Estimated by a model fitted to DFT

surrogate HSE06 predicts that Al on Hf's site next to interstitial Be in monoclinic HfO2 (remark: shallow levels aren't counted) has a transition level above valence band (+1/-1) of 4.72 eV.

ML-HSE06 gives a complex of titanium at a gallium site and the indium vacancy in InGaZnO4 (P2/m) (an ordered alloy) (remark: shallow levels aren't counted) a (+1/-1) level measured from the valence band maximum of 1.02 eV.

estimated HSE06 predicts that C on Ga's site next to interstitial O in beta-Ga2O3 (C2/m) (remark: shallow levels aren't counted) has a +3/+2 thermodynamic level (from VBM) of 0.57 eV.

ML-HSE06 predicts that the As_Hf-B_Zr complex in Hf0.5Zr0.5O2 in hafnia's polar orthorhombic form, with Hf and Zr in alternate (001) planes (remark: shallow levels aren't counted) has a ε(+2/+1) referenced to the valence band edge of 0.75 eV.